ML-r2SCAN+rVV10 predicts that Rb4Zn2SnGeTe8 (space group F222) has a direction-averaged phonon thermal conductivity of the isotopically pure crystal at 300 K from the Boltzmann transport equation with r2SCAN of 0.46 W/mK.
ML-r2SCAN with HSE06 band edges predicts that the zirconium/O-terminated diamond(111) contact (remark: this method failed a lab check) has a barrier height ΦBn of 3.89 eV.
ML-DFT (r2SCAN) gives the (0001) surface of RaSrCaTeO6 (space group R3) a surface energy σ of 1.12 J m⁻².
ML-r2SCAN and r2SCAN+rVV10 gives orthorhombic Ca3NiSe4 (space group Pmm2) a static dielectric constant ε0 of 15.3.
ML-DFT (r2SCAN) gives cubic CaTmAu2 (space group Fm-3m) a bulk modulus B0 of 80 GPa.
ML-DFT (r2SCAN) predicts that the Mn–La exchange defect in orthorhombic LaMnP (space group Pnma) (charge: 0) has an antisite pair formation energy (nearby sites) of 3.03 eV.
ML-hybrid DFT (HSE06) gives tetragonal ordered CdSe0.5S0.5 (space group P-4m2) a high-frequency dielectric constant ε∞ of 5.62.
ML-DFT (r2SCAN) predicts that rhombohedral Lu6Zr13N20 (space group R-3m) has a bulk modulus B0 of 224 GPa.
ML-DFT (r2SCAN) predicts that C7H10CuO10 (space group P-1) has a bulk modulus B0 of 25.2 GPa.
ML-r2SCAN+rVV10 gives RbTbS2(10-14)/scandium niobate (010) (remark: this method failed a lab check) an ideal work of separation (W_sep) of 0.79 J m⁻².
ML-DFT (r2SCAN) gives amorphous Al82La11Ta7 oxide (remark: a learned potential made the glass) a static dielectric constant ε0 of 11.3.
ML-r2SCAN, quasi-harmonic to first order predicts that tetragonal Sc2CrAgC (space group P4/mmm) has an average linear CTE at 300 K (r2SCAN) of 8.7 ppm/K.